Approximate values from a learned model for real and hypothetical materials (not simulated directly)

Q: What does ML-r2SCAN give for Be2Cd4CoS7 in P2_1/c (300 K)?
A: The anharmonic phonon line width in % of frequency (heat-capacity-weighted average) is 1.92.

Q: What does ML-r2SCAN give for barium orthogermanate (Ba2GeO4) in Fddd (300 K)?
A: The anharmonic phonon line width in % of frequency (heat-capacity-weighted average) is 3.74.

Task: estimate the ML-r2SCAN result for BaCaMgTeO6 in C2/c (at 300 K).
Answer: anharmonic phonon line width in % of frequency (heat-capacity-weighted average) 3.19

Task: estimate the ML-r2SCAN result for wolframite-type gallium niobate (300 K).
Answer: anharmonic phonon line width in % of frequency (heat-capacity-weighted average) 2.21

Q: What does ML-r2SCAN give for CsGd4CuHgS8 in Cm (300 K)?
A: The anharmonic phonon line width in % of frequency (heat-capacity-weighted average) is 3.42.

Task: estimate the ML-r2SCAN result for La9Sc3Mn4In4Se28 in Fdd2 (300 K).
Answer: anharmonic phonon line width in % of frequency (heat-capacity-weighted average) 3.03

Q: What does ML-r2SCAN give for aluminum tantalate (AlTaO4) in Pbcn (300 K)?
A: The anharmonic phonon line width in % of frequency (heat-capacity-weighted average) is 1.44.

Task: estimate the ML-r2SCAN+rVV10 result for KB4O6Br in P6/mmm (at 300 K).
Answer: anharmonic phonon line width in % of frequency (heat-capacity-weighted average) 2.83

Task: estimate the ML-r2SCAN result for CaGdCuO3Cl in P4/nmm (300 K).
Answer: anharmonic phonon line width in % of frequency (heat-capacity-weighted average) 4.41

Q: What does ML-r2SCAN give for MgZnS2 in I-42d (at 300 K)?
A: The anharmonic phonon line width in % of frequency (heat-capacity-weighted average) is 1.05.

Q: What does ML-r2SCAN+U give for Ga2NiF6 in Cmc21 (at 300 K)?
A: The anharmonic phonon line width in % of frequency (heat-capacity-weighted average) is 4.35.

Q: What does ML-r2SCAN+U give for MnSnO4 in Cmmm (300 K)?
A: The anharmonic phonon line width in % of frequency (heat-capacity-weighted average) is 0.79.

Task: estimate the ML-r2SCAN result for RbLuBeCl6 in P21/m (at 300 K).
Answer: anharmonic phonon line width in % of frequency (heat-capacity-weighted average) 6.14

Task: estimate the ML-r2SCAN+U result for NaSrAlF6 in P2_12_12_1 (300 K).
Answer: anharmonic phonon line width in % of frequency (heat-capacity-weighted average) 5.57

Q: What does ML-r2SCAN give for Ag4RhF7 in C2/m (300 K)?
A: The anharmonic phonon line width in % of frequency (heat-capacity-weighted average) is 7.90.

Q: What does ML-r2SCAN give for CsZr2(TaO4)3 in R-3c (300 K)?
A: The anharmonic phonon line width in % of frequency (heat-capacity-weighted average) is 3.43.